- GaAs1−xSbx (x = 0.375)/InAs heterojunction, coherently strained to (001)-oriented InAs0.125P0.875: ML-HSE06+SOC (remark: this method failed a lab check) hole barrier from the first layer into the second 0.24 eV